According to ML-HSE06 + SOC, In0.1875Al0.125Ga0.6875As/Zn0.4375Cd0.5625S0.6875Se0.3125 on GaAs(001) (remark: this method failed a lab check) has a CBM of Zn0.4375Cd0.5625S0.6875Se0.3125 relative to In0.1875Al0.125Ga0.6875As of -0.3 eV.
At the ML-HSE06 + SOC level, the junction between InSb0.0625As0.9375 and In0.6875Al0.3125As0.4375Sb0.5625, coherently strained to (001)-oriented In0.75Al0.25As (remark: this method failed a lab check) shows a CBM of In0.6875Al0.3125As0.4375Sb0.5625 relative to InAs0.9375Sb0.0625 of 0.7 eV.
At the ML-HSE06 + SOC level, the junction between Ga0.375In0.625As and Al0.625In0.375As, coherently strained to (001)-oriented GaP0.625Sb0.375 (remark: this method failed a lab check) shows a CBM of In0.375Al0.625As relative to In0.625Ga0.375As of 0.8 eV.
At the ML-HSE06 + SOC level, the junction between In0.6875Al0.125Ga0.1875As0.5Sb0.5 and In0.25Al0.75As0.375Sb0.625, coherently strained to (001)-oriented AlAs0.375Sb0.625 (remark: this method failed a lab check) shows a CBM of In0.25Al0.75As0.375Sb0.625 relative to In0.6875Al0.125Ga0.1875As0.5Sb0.5 of 0.8 eV.
According to ML-HSE06 + SOC, the junction between Cd0.6875Zn0.3125Se and AlSb, coherently strained to (001)-oriented InP (remark: this method failed a lab check) has a CBM of AlSb relative to Zn0.3125Cd0.6875Se of 0.9 eV.
At the ML-HSE06 + SOC level, the junction between Ge and In0.1875Al0.25Ga0.5625As0.5P0.5, coherently strained to (001)-oriented Si0.75Ge0.25 (remark: this method failed a lab check) shows a CBM of In0.1875Al0.25Ga0.5625As0.5P0.5 relative to Ge of 0.1 eV.
According to ML-HSE06 + SOC, Ge/Si0.71875Ge0.28125 on Si(001) (remark: this method failed a lab check) has a CBM of Si0.71875Ge0.28125 relative to Ge of -0.3 eV.
At the ML-HSE06 + SOC level, the junction between Cd0.4375Zn0.5625Se and In0.25Al0.75P0.5Sb0.5, coherently strained to (001)-oriented InP (remark: this method failed a lab check) shows a CBM of In0.25Al0.75P0.5Sb0.5 relative to Zn0.5625Cd0.4375Se of 0.6 eV.